Rough figures, taken from calculations and perturbed at random.

For Nb on Hf's site next to Y on Hf's site in monoclinic HfO2 (P21/c), the approximate HSE binding energy (positive if they attract) (between neutral defects) is 3.6 eV.
What does approximate HSE give for the binding energy (positive if they attract) (between neutral defects) of a pair made of a sodium atom occupying a zinc lattice site and the sulfur vacancy (NaZn–VS) in cubic zinc sulphide? about 2.87 eV.
For the binding energy (positive if they attract) (between neutral defects) for a pair made of a scandium atom occupying a silicon lattice site and an oxygen interstitial (Sc_{Si}–O_{i}) in 4H-silicon carbide, the approximate HSE value is 1.44 eV.
The binding energy (positive if they attract) (between neutral defects) that approximate HSE assigns to a pair made of a boron atom occupying a silicon lattice site and a vanadium atom occupying a silicon lattice site in 4H-silicon carbide is about 1.27 eV.
At the approximate HSE level, the binding energy (positive if they attract) (between neutral defects) for a pair made of an antimony atom occupying a silicon lattice site and a hydrogen interstitial (Sb_{Si}–H_{i}) in zinc-blende SiGe (F-43m, alloy in an ordered configuration) (remark: Sb_Si–H_i(0) can rearrange into a lower defect; Sb_Si–H_i can rearrange into a lower defect) is about 0.96 eV.
With the approximate HSE functional, the binding energy (positive if they attract) (between neutral defects) for a pair made of a magnesium atom occupying a zinc lattice site and a hydrogen interstitial (Mg_{Zn}–H_{i}) in zincite (zinc oxide) works out to 0.07 eV.
Next is Al on Zn's site next to Sn on Zn's site in wurtzite ZnO (P63mc), where approximate HSE puts the binding energy (positive if they attract) (between neutral defects) at 0.39 eV.
We consider a pair made of a boron atom occupying a gallium lattice site and a beryllium interstitial (B_{Ga}–Be_{i}) in wurtzite gallium nitride (P6_3mc), for which the approximate HSE binding energy (positive if they attract) (between neutral defects) is 1.1 eV.
Property: binding energy (positive if they attract) (between neutral defects); system: a boron–nitrogen divacancy (VB–VN) in h-boron nitride (P6_3/mmc) (remark: v_B can rearrange into a lower defect); approximate HSE value: about 6.7 eV.
With approximate HSE, the binding energy (positive if they attract) (between neutral defects) for a pair made of a titanium atom occupying a zirconium lattice site and the zirconium vacancy (TiZr–VZr) in monoclinic zirconium dioxide (P2_1/c) (remark: the host may rearrange around Ti_Zr–v_Zr(0); Ti_Zr–v_Zr can rearrange into a lower defect; the host may rearrange around v_Zr(0); v_Zr can rearrange into a lower defect) is about 0.4 eV.
Estimated binding energy (positive if they attract) (between neutral defects) for a pair made of a nitrogen atom occupying a carbon lattice site and a titanium atom occupying a silicon lattice site (NC–TiSi) in 4H-silicon carbide (approximate HSE): about 1.58 eV.
For a pair made of a gallium atom occupying a zirconium lattice site and a germanium atom occupying a zirconium lattice site (GaZr–GeZr) in baddeleyite (zirconium dioxide), the approximate HSE binding energy (positive if they attract) (between neutral defects) is about 0.66 eV.
